Machine-learning estimates, not calculations

Compound & Functional & Remark & Ideal work of separation [J/m²] \\
\hline
hexagonal TiB$_{2}$(0001) on top of hexagonal BeO(0001)A & ML-predicted r²SCAN+rVV10 & this method failed a lab check: work of separation & 3.38 \\
fcc Co(111) on top of cubic Fe$_{4}$N(111) & ML-predicted r²SCAN+rVV10 & - & 5.14 \\
fluorite-type NiSi$_{2}$(110) on top of orthorhombic Zr$_{2}$Se(100) & ML-predicted r²SCAN+rVV10 & - & 1.69 \\
orthorhombic antiperovskite Ba$_{3}$GeO(010) on top of orthorhombic AlGaN$_{2}$(100) [wurtzite (11-20)] & ML-predicted r²SCAN+rVV10 & - & 1.26 \\
monoclinic TaSb$_{2}$(001) on top of FeB-type ZrGe(010) & ML-predicted r²SCAN+rVV10 & - & 2.94 \\
cubic Pd$_{3}$Sn(111) on top of fcc Al(111) & ML-predicted r²SCAN+rVV10 & - & 3.32 \\
tetragonal WSi$_{2}$(001) on top of tetragonal TiAl(001) & ML-predicted r²SCAN+rVV10 & - & 5.03 \\
rhombohedral Sr$_{2}$NI(0001) on top of tetragonal Ba$_{2}$ZrO$_{4}$(001) & ML-predicted r²SCAN+rVV10 & - & 0.19 \\
MAX-phase Ti$_{2}$GaN(0001) on top of cubic Yb(100) & ML-predicted r²SCAN+rVV10 & - & 2.38 \\
anti-ThCr2Si2-type La$_{2}$BiO$_{2}$(103) on top of CsCl-type ThTe(110) & ML-predicted r²SCAN+rVV10 & - & 1.28 \\
rock-salt NiO(100) on top of SiC(100) [F-43m] & ML-predicted r²SCAN+rVV10 & - & 2.23 \\
fcc Cu(111) on top of tetragonal BaWO$_{4}$(101) & ML-predicted r²SCAN+rVV10 & this method failed a lab check: work of separation & 0.5 \\
cubic Ba$_{3}$SnO(100) on top of fcc Au(111) & ML-predicted r²SCAN+rVV10 & - & 1.93 \\
monoclinic Pt$_{3}$Si(10-1) on top of tetragonal Cr$_{5}$B$_{3}$(101) & ML-predicted r²SCAN+rVV10 & - & 4.32 \\
CsCl-type HoHg(111) on top of orthorhombic BaI$_{2}$(001) & ML-predicted r²SCAN+rVV10 & this method failed a lab check: work of separation & 0.98 \\
rutile RuO$_{2}$(101) on top of hexagonal AuSn(0001) & ML-predicted r²SCAN+rVV10 & - & 1.41 \\
Ga(010) on GeO2(100) (rutile structure) & ML-predicted r²SCAN+rVV10 & this method failed a lab check: a work of adhesion's change between two substrates & 1.06 \\
ε-Cu$_{15}$Si$_{4}$(100) on top of tetragonal Sr$_{4}$As$_{2}$O(001) & ML-predicted r²SCAN+rVV10 & this method failed a lab check: work of separation & 1.36 \\
P63/mmc Hf3Al3C5(0001) on Fd-3m LiGa(111) & ML-predicted r²SCAN+rVV10 & - & 1.64 \\
orthorhombic Sr$_{3}$GeO(100) on top of tetragonal CuBSe$_{2}$(110) & ML-predicted r²SCAN+rVV10 & - & 1.39 \\
cubic HfRu(110) on top of monoclinic Nb$_{6}$C$_{5}$(021) & ML-predicted r²SCAN+rVV10 & - & 3.95 \\
Pm-3m YbHg(111) on Immm Ti3B4(001) & ML-predicted r²SCAN+rVV10 & - & 2.06 \\
cubic Nb$_{3}$Al$_{2}$C(100) on top of tetragonal VNi$_{3}$(001) & ML-predicted r²SCAN+rVV10 & - & 4.68 \\
tetragonal NbAs(101) on top of rhombohedral Ni$_{3}$Se$_{2}$(01-12) & ML-predicted r²SCAN+rVV10 & - & 2.38 \\